- orthorhombic Np$_{2}$Pu$_{3}$Na$_{10}$K$_{5}$O$_{25}$ in Pmm2: ML-HSE06 electronic permittivity 3.23
- CsPS4 in P-1: ML-r2SCAN electronic permittivity by r2SCAN 3.73
- Rb2Ti(IO3)6 in R-3: ML-HSE06 electronic permittivity 3.81
- trigonal Mo$_{2}$Cd$_{4}$ZnS$_{7}$O$_{2}$ in P-3m1: ML-HSE06 electronic permittivity 7.03
- Mg2V3Fe2TeO12 in P1: ML-HSE06, on the structure from r2SCAN+U+rVV10 electronic permittivity 4.52
- cubic CaCl$_{3}$ in Im-3: ML-HSE06 electronic permittivity 2.78
- Rb3GaF6 in P21/c: ML-r2SCAN electronic permittivity 2.04
- monoclinic W$_{2}$InTbO$_{8}$ in C2/c: ML-HSE06 electronic permittivity 4.62